Values estimated by a neural network for materials that may not exist.

a LaRu2(100) [Fd-3m] contact on ScAlN2(010) [Pmc2_1] [wurtzite (10-10)] was studied in ML-r2SCAN+rVV10 with HSE06 band edges (remark: this method failed a lab check), where its n-type SBH equals 2.07 eV.